Q: What does ML-HSE06 hybrid DFT give for Ag3MgF7 (C2/m)?
A: The electronic polarizability is 16.2 Å³ per formula unit.

Q: What does ML-HSE06 hybrid DFT give for NdTiO3 (Pnma)?
A: The electronic polarizability is 8.2 Å³ per formula unit.

Task: estimate the ML-r2SCAN meta-GGA result for Cs2Zn4Cd4Sb3As3 (P-1).
Answer: electronic polarizability 64.3 Å³ per formula unit

Task: estimate the ML-r2SCAN+U and HSE06 result for Cu2TiNiO4 (P-3m1).
Answer: electronic polarizability 13.5 Å³ per formula unit